| Formula | Symmetry | Case | Method | Remark | Result |
|---|---|---|---|---|---|
| Ba2ZnSb2 | Ibam | Cr on Zn's site, in the growth that favours it most | ML-r2SCAN+rVV10 with HSE06 band edges | further charges may be stable | energy of defect formation with the Fermi level at the gap centre 0.4 eV |
| monoclinic Cu1 La1 Se2 | P2<sub>1</sub>/c | Mg dopant on a La site, at the chemical potential limit most favorable to the defect | ML-r2SCAN with HSE06 band edges | further charges may be stable | energy of defect formation with the Fermi level at the gap centre 0.7 eV |
| Tl3Sr2US6 | C2/m | interstitial H, in the growth that favours it most | ML-r2SCAN+rVV10 with HSE06 band edges | further charges may be stable | energy of defect formation with the Fermi level at the gap centre 1.2 eV |
| orthorhombic ordered SnZr<sub>0.4</sub>Ti<sub>0.6</sub>O<sub>3</sub> | Pmm2 | Ti monovacancy, at the chemical potential limit most favorable to the defect | ML-r2SCAN with HSE06 band edges | further charges may be stable | energy of defect formation with the Fermi level at the gap centre 1.3 eV |
| trigonal Ge1 In1 Te3 | P-31m | Se dopant on a Te site, at the chemical potential limit most favorable to the defect | ML-r2SCAN+rVV10 with HSE06 band edges | further charges may be stable | energy of defect formation with the Fermi level at the gap centre 0.1 eV |
| monoclinic S3 Sb2 | C2/m | H in an interstitial position | an ML model of the study of a defect (r2SCAN+rVV10, against HSE06's band edges) | further charges may be stable | mid-gap defect formation energy in the most favourable chemical-potential limit 0.8 eV |
| BaCr2O2 | I41/amd | interstitial Ba, in the growth that favours it most | ML-r2SCAN with HSE06 band edges | further charges may be stable | energy of defect formation with the Fermi level at the gap centre 3.6 eV |
| monoclinic S2 Te1 Zn3 | Cc | Br dopant on a S site | an ML model of the study of a defect (r2SCAN, against HSE06's band edges) | further charges may be stable | mid-gap defect formation energy in the most favourable chemical-potential limit 0.3 eV |
| hexagonal F3 Rb1 Zn1 | P6<sub>3</sub>/mmc | Li dopant on a Zn site, at the chemical potential limit most favorable to the defect | ML-r2SCAN with HSE06 band edges | further charges may be stable | energy of defect formation with the Fermi level at the gap centre -1.3 eV |
| CaHgSe2 | P3m1 | Ca on Hg's site, in the growth that favours it most | ML-r2SCAN+rVV10 with HSE06 band edges | further charges may be stable | energy of defect formation with the Fermi level at the gap centre 0.4 eV |
| triclinic Al2 La2 O8 Pb1 | P-1 | S in an interstitial position | an ML model of the study of a defect (r2SCAN, against HSE06's band edges, with one trapped carrier's self-interaction removed) | further charges may be stable | mid-gap defect formation energy in the most favourable chemical-potential limit 3.6 eV |
| BeCd4S5 | I-4m2 | interstitial H | an ML model of the study of a defect (r2SCAN+rVV10, against HSE06's band edges) | further charges may be stable | mid-gap defect formation energy in the most favourable chemical-potential limit 1.3 eV |